Estimates, from a fitted model

Columns: ML-estimated band-gap energy [eV]; ML-estimated modulus of elasticity [GPa]
RbY(GeO3)2: 4.96 100
SmCrSe3: 0.66 100
K5GeAs3 (P21/c): 1.09 24
Na0.3Li0.7InMo2O8: 3.71 67
Ga1.04Ag0.96S2.65: 2.46 48
Co0.0107Mg1.0593Ga1.94O4: 5.01 230
Zn0.96Fe0.04Se: 2.64 72
LiH4ClO2: 7.10 29
AsGe0.06NaSn0.94: 0.71 44
Ca2BiPO6: 3.78 90
BaAg2SiS4: 2.40 49
Zn0.3Co0.7AgO2.06: 1.15 110
TbTeBN2: 2.10 90
ZnSn0.85Fe0.15As2: 0.74 80
Zn0.9Ga0.08P0.1S0.92: 2.96 90
Sr3Bi2: 0.46 44